compound & theory & remark & result \\
\hline
interface of AlGaSb (Al content 31.25%) with AlGaSb (Al content 50%), (001) orientation, at the in-plane lattice constant of InP & ML-HSE06 + SOC & this method failed a lab check & CBO (Al$_{0.5}$Ga$_{0.5}$Sb relative to Al$_{0.3125}$Ga$_{0.6875}$Sb) -0.06 eV \\
interface of Al$_{0.3125}$Ga$_{0.6875}$As$_{0.25}$Sb$_{0.75}$ with GaSb, (001) orientation, at the in-plane lattice constant of InP & ML-HSE06 + SOC & this method failed a lab check & CBO (GaSb relative to Al$_{0.3125}$Ga$_{0.6875}$As$_{0.25}$Sb$_{0.75}$) -0.03 eV \\